Estimates, from a fitted model

# ML-estimated total thermal conductivity [W/m·K]; ML-estimated energy of formation [eV/atom]; ML-estimated highest optical mode frequency [cm⁻¹]; ML-estimated melting temperature T_m [K]; ML-estimated mean atomic volume [Å³]
K4Ga2Se5 is 0.9 -1.22 263 1018 30.2
Yb0.006SrTm0.014SiN2O0.03 is 4.3 -1.47 1087 2043 13.66
KTbO2 is 4.7 -3.04 463 2181 16.37
NSi7 is 17 -0.08 670 1373 17.33
monoclinic LiFeB2O5 [C2/c] is 7.5 -2.35 1402 1267 9.28
Y2Se0.15Te2.85 is 1.1 -1.63 194 1721 32.2
Sn0.1474Ge0.835Se is 0.76 -0.30 231 779 24.1
SrZrNF3 is 2.0 -3.36 676 1551 14.54
AlCu2Te3 is 9 -0.36 310 1104 26.3
W0.9Cr0.1N0.94 is 20 -0.33 622 2311 10.27
Rb3Sb2AsSe6 is 0.62 -0.71 258 801 32.4
Li2ZrSO6 is 3.1 -2.56 1122 1440 10.81
tetragonal RbMgBi [P4/nmm] is 2.5 -0.57 238 1062 35.1
H3CO2.7S0.3 is 1.7 -0.91 3311 362 9.36
Ag2SiS3 is 0.27 -0.49 580 1025 21.0
Ag4Sr3 is 32 -0.25 146 893 29.1